Surrogate-model predictions for materials that may not exist

compound	method	band offset VBM(Sr$_3$P$_2$O$_8$) − VBM(Si$_2$N$_2$O) [eV]
rhombohedral Sr$_3$P$_2$O$_8$(0001) on orthorhombic Si$_2$N$_2$O(110)	ML-r²SCAN+rVV10 with HSE06 band edges	-1.16